{"formula": "HfY9Zn2", "sg": "P4/mmm", "xc": "ML-r²SCAN", "calculated density [g/cm3]": 5.4}
{"formula": "Rh4Pt2Sn2B", "sg": "I4/mmm", "xc": "ML-r²SCAN", "calculated density [g/cm3]": 13}